Estimated by a model fitted to DFT

ML-r2SCAN+rVV10 run on cubic iridium(111)/orthorhombic hafnium pentatelluride (010) stack finished: work of separation = 1.1 J/m²
ML-r2SCAN+rVV10 run on hexagonal InGaO3(0001)/xenotime terbium phosphate (110) stack finished: work of separation = 0.9 J/m²
ML-r2SCAN+rVV10 run on hexagonal tantalum disulfide (0001)/orthorhombic chrome carbide (100) stack finished: work of separation = 2.6 J/m²
ML-r2SCAN+rVV10 run on I4/mcm Cr5B3(001) on Fm-3m CoSi2(110) finished: work of separation = 5 J/m²
ML-r2SCAN+rVV10 run on α-V2C(111)/tantalum nitride (10-10) [P-6m2] stack finished: work of separation = 3.5 J/m²
ML-r2SCAN+rVV10 run on hexagonal molybdenum monocarbide (11-20)/monoclinic titanium monoxide (001) stack finished: work of separation = 3.4 J/m²
ML-r2SCAN+rVV10 run on rhodium(001)/B-ended rhombohedral MoB2-type molybdenum diboride (0001) interface (remark: this method has passed no lab check, and failed one on pairs that react) finished: work of separation = 5.1 J/m²
ML-r2SCAN+rVV10 run on hexagonal SrAg5(11-21)/C15 YPt2(110) stack finished: work of separation = 2.4 J/m²
ML-r2SCAN+rVV10 run on bcc tungsten(110)/trigonal calcium metaantimonate (10-11) stack (remark: this method failed a lab check: work of separation) finished: work of separation = 2.7 J/m²
ML-r2SCAN+rVV10 run on orthorhombic Ta5B6(010)/bcc chromium(111) stack finished: work of separation = 4.9 J/m²
ML-r2SCAN+rVV10 run on monoclinic tantalum diarsenide (10-1)/tetragonal manganese dioxide (101) stack (remark: this method failed a lab check: work of separation) finished: work of separation = 1.7 J/m²
ML-r2SCAN+rVV10 run on rhombohedral KErS2(10-14)/hexagonal calcium monophosphide (10-10) stack finished: work of separation = 0.8 J/m²